Within ML-r²SCAN, Y$_{3}$Sc$_{3}$Cu$_{2}$ in Pbam, no. 55 is found to have a mean linear thermal expansion at 300 K of 11.0 ppm/K. Within ML-DD-RSH-CAM, hydrogen at the sulfur position in Cd$_{4}$Se$_{3}$S in Pmn2$_{1}$, no. 31 (remark: further charges may be stable) is found to have a transition level above valence band (+1/0) of 2.17 eV.